Estimates, from a fitted model

For each compound: ML-estimated bulk modulus [GPa]; ML-estimated thermal conductivity [W/(m K)]; ML-estimated volume per atom [Å³ per atom]; ML-estimated formation enthalpy per atom [eV atom⁻¹]; ML-estimated Young's modulus E [gigapascals]
Cs$_2$ZrTe$_3$O$_{12}$: 70 2.12 16.0 -1.82 99
Mg$_{0.19}$Fe$_{0.81}$O: 155 5.4 10.0 -1.79 162
Mn0.1Zn0.9Se: 64 4.62 23 -0.85 68
CsSi$_2$I$_8$Br: 9.6 0.442 42 -0.71 12.4
Al5Fe2Te2: 70 4.30 18.4 -0.35 101
Mg$_2$Sb$_2$Te$_5$: 34.0 0.94 30 -0.50 48.3
SmCoN$_3$: 137 6.7 12.6 -0.58 162
Pr4PtS: 61 2.07 28 -1.15 61